## Sr5SnBi2 (Pnma)
ML-r2SCAN shifted to the HSE06 gap + spin-orbit coupling results
α_direct at λ = 589 nm: 40.1 per μm

## Ba2LaSnBr3O3 (P6_3mc, no. 186)
ML-r2SCAN+rVV10 and HSE06 results
maximum harvesting FOM (e31,f)²/(ε_0ε_r): 0.78 GPa

## Na2AgSbCl6 (R3, no. 146)
ML-r2SCAN+rVV10 results
phonon contribution to the Helmholtz free energy (T = 50 K): 23.1 meV per atom

## lanthanum bismuth telluride (LaBiTe3) (P2_1/m, no. 11)
ML-r2SCAN+rVV10 and r2SCAN results
αe: 0.90

## Ag2HfIBr5 (I4mm, no. 107)
ML-r2SCAN shifted to the HSE06 gap + spin-orbit coupling results
α_direct at λ = 589 nm: 0.0 per μm

## La2AgInS5 (Cmc21)
ML-r2SCAN results
sub-bandgap reflectance: 0.217

## barium actinium palladium oxide (BaAc2PdO5) (P4/mbm, no. 127)
ML-r2SCAN and HSE06 results
highest infrared-active longitudinal optical mode frequency: 662 1/cm

## YZnInHgSe4 (P-1, no. 2)
ML-r2SCAN+rVV10 and r2SCAN results
strongest IR peak position: 156 1/cm

## TiV17Cr6GaMo12 (Fm-3m, no. 225)
ML-r2SCAN results
interband contribution to ε2 at 2 eV: 31.5

## MgTiCu4Al2 intermetallic (P4/mmm, no. 123)
ML-r2SCAN results
dip reflectivity R_dip: 45.9 %

## BaPdF6 (R-3)
ML-r2SCAN results
conduction-band effective mass parallel to the ab plane: 5.1 m_0

## LaPdNbB2 (I-4m2)
ML-r2SCAN results
C12: 110 GPa